ML estimates for possibly hypothetical materials (not calculations)

With ML-HSE06 with spin–orbit coupling, we obtain for the ZnCdSe (50% Zn)/InAlSb (37.5% In) heterojunction, coherently strained to (001)-oriented In0.875Al0.125As (remark: this method failed a lab check) a valence-band edge of Zn0.5Cd0.5Se above that of In0.375Al0.625Sb of -1.37 eV.
With ML-HSE06 with spin–orbit coupling, we obtain for the Zn0.75Cd0.25S0.75Te0.25/GaAs heterojunction, coherently strained to (001)-oriented GaAs (remark: this method failed a lab check) a valence-band edge of Zn0.75Cd0.25S0.75Te0.25 above that of GaAs of -0.67 eV.
Calculations on the AlGaP (62.5% Al)/AlGaP (18.75% Al) heterojunction, coherently strained to (001)-oriented InP with ML-HSE06 with spin–orbit coupling (remark: this method failed a lab check) yield a valence-band edge of Al0.625Ga0.375P above that of Al0.1875Ga0.8125P of -0.24 eV.
Calculations on Ge0.9375Sn0.0625/Si0.6875Ge0.3125 on In0.25Ga0.75P(110) with ML-HSE06 with spin–orbit coupling (remark: this method failed a lab check) yield a valence-band edge of Ge0.9375Sn0.0625 above that of Si0.6875Ge0.3125 of 0.80 eV.
Calculations on the SiGe (56.25% Ge)/Si0.65625Ge0.21875Sn0.125 heterojunction, coherently strained to (001)-oriented Si0.625Ge0.375 with ML-HSE06 with spin–orbit coupling (remark: this method failed a lab check) yield a valence-band edge of Si0.4375Ge0.5625 above that of Si0.65625Ge0.21875Sn0.125 of -0.08 eV.
Calculations on Hg0.3125Zn0.6875Se0.875Te0.125/Zn0.3125Cd0.6875Se on ZnTe(001) with ML-HSE06 with spin–orbit coupling (remark: this method failed a lab check) yield a valence-band edge of Hg0.3125Zn0.6875Se0.875Te0.125 above that of Zn0.3125Cd0.6875Se of 0.40 eV.
With ML-HSE06 with spin–orbit coupling, we obtain for the MgZnO (18.75% Mg)/GaN heterojunction, coherently strained to (10−10)-oriented MgS (remark: this method failed a lab check) a valence-band edge of Mg0.1875Zn0.8125O above that of GaN of -0.17 eV.
Calculations on the InAsP (87.5% P)/InAsP (93.75% P) heterojunction, coherently strained to (001)-oriented GaSb with ML-HSE06 with spin–orbit coupling (remark: this method failed a lab check) yield a valence-band edge of InAs0.125P0.875 above that of InAs0.0625P0.9375 of 0.01 eV.
With ML-HSE06 with spin–orbit coupling, we obtain for the Al0.3125Ga0.6875As0.5P0.5/AlAs heterojunction, coherently strained to (001)-oriented GaAs (remark: this method failed a lab check) a valence-band edge of Al0.3125Ga0.6875As0.5P0.5 above that of AlAs of 0.25 eV.
With ML-HSE06 with spin–orbit coupling, we obtain for the AlSb/SiSn (6.25% Sn) heterojunction, coherently strained to (001)-oriented GaSb (remark: this method failed a lab check) a valence-band edge of AlSb above that of Si0.9375Sn0.0625 of -0.18 eV.
Calculations on the InGaAs (75% In)/GaSb heterojunction, coherently strained to (110)-oriented GaAs with ML-HSE06 with spin–orbit coupling (remark: this method failed a lab check) yield a valence-band edge of In0.75Ga0.25As above that of GaSb of -0.82 eV.
Calculations on Zn0.875Mg0.125S0.25Te0.75/MgS on InP(001) with ML-HSE06 with spin–orbit coupling (remark: this method failed a lab check) yield a valence-band edge of Zn0.875Mg0.125S0.25Te0.75 above that of MgS of 2.11 eV.